Estimates for ideal, clean interfaces

## LiF(100) [Fm-3m]/CoAl<sub>2</sub>O<sub>4</sub>(110) [Fd-3m] interface
surrogate r2SCAN+rVV10 results
work of separation per unit area: 0.73 J/m^2